largely disordered CaW/a-Al2O3 stack by ML-r²SCAN (remark: a learned potential made the glass) => unrelaxed work of separation 3.51 J/m²
LaN8 (P6/mmm, No. 191) by ML-r²SCAN => unscreened plasma frequency 2.44 eV
NaNbZn4S3Cl8 (P-1, No. 2) by ML-r²SCAN => bulk modulus B_0 13.8 GPa
Eu6Mg4B12Rh15Au (I-4m2), (114) surface by an ML model of the study of adsorption in HSE06 (starting from r2SCAN's structures) => HSE06-calculated hydrogen adsorption energy ΔE_H -0.91 eV